A fitted model's guesses for known or invented materials.

When CuMn3As [Pm-3m] is calculated with ML-DFT (r2SCAN), the atomisation energy per atom is 3.44 eV/atom.
We ran ML-r²SCAN+rVV10 on P-3m1 Cs2PtC2(11-20) on P-3m1 MgO2H2(0001) and found that its dipole-induced potential shift at the interface is 0.66 eV.
When ZrPd2Se2 [P-3m1] is calculated with ML-DFT (r2SCAN), the volumetric mass density is 7.75 g/cm3.
When ZnCdOSe [P63mc] is calculated with ML-DFT (r2SCAN), the highest electromechanical coupling k² in the thickness-shear mode is 7.5 %.
We ran ML-DFT (r2SCAN) on Ta2La3N6 [I4/mmm] and found that its cohesion energy calculated with SO coupling is 6.66 eV/atom.
We ran ML-r²SCAN+rVV10 with HSE06 band edges on GaP(110)/Lu2O3(110) and found that its barrier height for electrons going from Lu2O3 to GaP is -0.75 eV.
We ran ML-DFT (r2SCAN) on LuCoGe [Pnma] and found that its D(EF) is 0.464 per eV per atom.
When SnZn2Mg2 [P4/mbm] is calculated with ML-DFT (r2SCAN), the L* (CIELAB colour) is 91.4.
We ran ML-DFT (r2SCAN) on NiGa6DySr2C3 [Cmc21] and found that its volumetric mass density is 6.24 g/cm3.
We ran ML-DFT (r2SCAN) on Ti4Al3Cr2Tc3 [P-3m1] and found that its atomisation energy per atom is 5.04 eV/atom.
We ran ML-r²SCAN+rVV10 on amorphous Zn63Sb24Ga13 oxide (remark: a learned potential made the glass) and found that its mean bond distance is 1.986 Å.
When PdCo2Zr [Pnma] is calculated with ML-DFT (r2SCAN), the interband imaginary permittivity ε″ at 2 eV is 31.4.
When SnLa4 [Imma] is calculated with ML-DFT (r2SCAN), the reflectance at 550 nm is 62.8 %.
We ran ML-r²SCAN+U on Co2MoWO8 [Pnma] and found that its ΔE to next VB (same spin) is 0.002 eV.
We ran ML-DFT (r2SCAN) on Li5SiP3 [P21/c] and found that its volumetric mass density is 1.85 g/cm3.
We ran ML-r²SCAN+rVV10 on AlAgTe2 [I4/mcm] and found that its hole effective mass mh* in the (001) plane is 0.51 mₑ.